Output of a DFT surrogate for materials that may not exist

When amorphous Se58Ti42 oxide is calculated with ML-r2SCAN (remark: a learned potential made the glass), the E_form is -2.02 eV per atom.
When amorphous 75SiO2–25MgO (mol%) is calculated with ML-r2SCAN (remark: a learned potential made the glass), the E_form is -2.91 eV per atom.
When amorphous 50.3TiO2–32.7SiO2–9.9Ta2O5–7Sc2O3 (mol%) is calculated with ML-r2SCAN (remark: a learned potential made the glass), the E_form is -2.99 eV per atom.
We ran ML-r2SCAN on amorphous Hf43As40La17 oxide (remark: a learned potential made the glass) and found that its E_form is -2.82 eV per atom.
We ran ML-r2SCAN on a-Si0.62Y0.38O0.905N0.603 (remark: a learned potential made the glass) and found that its E_form is -2.47 eV per atom.
We ran ML-r2SCAN on a-Si0.55Al0.45O1.162N0.408 (remark: a learned potential made the glass) and found that its E_form is -2.44 eV per atom.
When a-As28Te72 is calculated with ML-r²SCAN+D3 (remark: a learned potential made the glass), the E_form is 0.12 eV per atom.
We ran ML-r²SCAN+D3 on a-Ge54Sb11Te25Se10 (remark: a learned potential made the glass) and found that its E_form is 0.03 eV per atom.
When a-S47Ge18Sb3Se32 is calculated with ML-r²SCAN+D3 (remark: a learned potential made the glass), the E_form is -0.12 eV per atom.
We ran ML-r2SCAN on amorphous S59Sc35La6 oxynitride with 7% N (remark: a learned potential made the glass) and found that its E_form is -2.64 eV per atom.
When amorphous 78SiO2–14Ta2O5–7.9Sc2O3 (mol%) is calculated with ML-r2SCAN (remark: a learned potential made the glass), the E_form is -3.00 eV per atom.
When amorphous Ga21Ge18Se51Te10 is calculated with ML-r²SCAN+D3 (remark: a learned potential made the glass), the E_form is -0.35 eV per atom.
We ran ML-r2SCAN on amorphous 66Ga2O3–18Sc2O3–16La2O3 (mol%) (remark: a learned potential made the glass) and found that its E_form is -2.71 eV per atom.
We ran ML-r²SCAN+D3 on amorphous As18Ge8Se74 (remark: a learned potential made the glass) and found that its E_form is -0.03 eV per atom.
We ran ML-r2SCAN on amorphous 59.2SiO2–27.5La2O3–13.4Y2O3 (mol%) (remark: a learned potential made the glass) and found that its E_form is -3.45 eV per atom.
We ran ML-r2SCAN on amorphous Si83Ta17 oxide (remark: a learned potential made the glass) and found that its E_form is -2.93 eV per atom.
We ran ML-r2SCAN on amorphous 66.7SiO2–33.3La2O3 (mol%) (remark: a learned potential made the glass) and found that its E_form is -3.37 eV per atom.
We ran ML-r²SCAN+D3 on a-Si31Ge16Se53 (remark: a learned potential made the glass) and found that its E_form is -0.22 eV per atom.
When amorphous 59.2SiO2–21.8Y2O3–19Ta2O5 (mol%) is calculated with ML-r2SCAN (remark: a learned potential made the glass), the E_form is -3.19 eV per atom.
We ran ML-r²SCAN+D3 on amorphous Si30As70 (remark: a learned potential made the glass) and found that its E_form is -0.16 eV per atom.
When amorphous Ge25Si17S28Te30 is calculated with ML-r²SCAN+D3 (remark: a learned potential made the glass), the E_form is -0.19 eV per atom.
We ran ML-r2SCAN on amorphous Si47La35Ni10Ti8 oxide (remark: a learned potential made the glass) and found that its E_form is -3.20 eV per atom.
We ran ML-r²SCAN+D3 on a-As29Si11Ga3Sb57 (remark: a learned potential made the glass) and found that its E_form is 0.00 eV per atom.
When amorphous 58TeO2–22.8MgO–15.5TiO2–3.6Al2O3 (mol%) is calculated with ML-r2SCAN (remark: a learned potential made the glass), the E_form is -2.04 eV per atom.